At the ML-r2SCAN+rVV10 level, P-3m1 Ta2C(01-11) on P21/c TaON(100) (remark: this method failed a lab check) shows a W_sep of 2.47 J m-2.
According to ML-r2SCAN+rVV10, WC (10-10) (P-6m2) on a PbSe (100) (Fm-3m) substrate, fit 2 (remark: this method failed a lab check) has a W_sep of 0.92 J m-2.
According to ML-r2SCAN+rVV10, Nb2AlC (0001) (P6_3/mmc) on a MoS2 (0001) (R3m) substrate (remark: this method failed a lab check) has a W_sep of 2.35 J m-2.
At the ML-r2SCAN+rVV10 level, Ag (111) (Fm-3m) on an Y2O3 (110) (Ia-3) substrate (remark: this method failed a lab check) shows a W_sep of 0.83 J m-2.
At the ML-r2SCAN+rVV10 level, Fe (100) (Im-3m) on a ZnIn2Se4 (100) (I-4) substrate (remark: this method failed a lab check) shows a W_sep of 1.65 J m-2.
At the ML-r2SCAN+rVV10 level, V3Sb (110) (Pm-3n) on a Mo2AlC (0001) (P6_3/mmc) substrate (remark: this method failed a lab check) shows a W_sep of 5.56 J m-2.
According to ML-r2SCAN+rVV10, LuVO4 (110) (I4_1/amd) on a PbTe (100) (Fm-3m) substrate (remark: this method failed a lab check) has a W_sep of 0.38 J m-2.
According to ML-r2SCAN+rVV10, CaPdF6 (01-12) (R-3) on a LaFeO3 (100) (Pnma) substrate (remark: this method failed a lab check) has a W_sep of 1.29 J m-2.